Task: estimate the ML-r2SCAN+D3 result for a-GaAsTe (atomic ratio Ga:As:Te = 11:40:49) (remark: a learned potential made the glass).
Answer: estimated gap without tail states 1.1 eV

Q: What does ML-r²SCAN give for non-crystalline lanthanum silicon scandium oxide (La0.57Si0.25Sc0.18O1.625) (remark: a learned potential made the glass)?
A: The estimated gap with tail states is 4.3 eV.

Q: What does ML-r²SCAN give for a-Si–Sc–O–N (31.5 at.% Si, 6 at.% Sc, 43.8 at.% O and 18.8 at.% N) (remark: a learned potential made the glass)?
A: The estimated gap with tail states is 3.2 eV.

Task: estimate the ML-HSE result for a-La23.1Al9.7Sr5.3Si2.4O59.4 (remark: a learned potential made the glass).
Answer: estimated gap with tail states 5.0 eV

Q: What does ML-HSE give for amorphous Si50Sr37Al13 oxide (remark: a learned potential made the glass)?
A: The estimated gap with tail states is 5.4 eV.

Task: estimate the ML-r²SCAN result for a-Te21.4Sc14.3O64.3 (remark: a learned potential made the glass).
Answer: estimated gap with tail states 2.7 eV

Task: estimate the ML-HSE result for amorphous Ge27Se49S24 (remark: a learned potential made the glass).
Answer: estimated gap without tail states 2.6 eV

Q: What does ML-HSE give for amorphous Mg49Si29Sc22 oxide (remark: a learned potential made the glass)?
A: The estimated gap with tail states is 5.3 eV.

Q: What does ML-r2SCAN+D3 give for a-AsTeSe (atomic ratio As:Te:Se = 15:77:8) (remark: a learned potential made the glass)?
A: The estimated gap without tail states is 0.9 eV.

Q: What does ML-HSE give for amorphous Si63Sb37 oxynitride with 33% N (remark: a learned potential made the glass)?
A: The estimated gap with tail states is 3.2 eV.

Q: What does ML-r²SCAN give for a-Al32.6Ta5.3O62.1 (remark: a learned potential made the glass)?
A: The estimated gap with tail states is 4.0 eV.

Q: What does ML-r2SCAN+D3 give for a-GeSiTeS (atomic ratio Ge:Si:Te:S = 17:4:54:25) (remark: a learned potential made the glass)?
A: The estimated gap without tail states is 1.2 eV.